Estimates from a network trained on simulations for materials that may not exist

RhAlO3 in R-3c was studied in ML-r2SCAN, quasi-harmonic to first order, where its α_V/3 at room temperature (r2SCAN) equals 4.8 ppm/°C.

The (001) face of LaCoB3O7 in Cmme, No. 67 (from the bulk band edges) was studied in ML-r2SCAN+U, where its valence band maximum below the vacuum level equals 6.27 eV.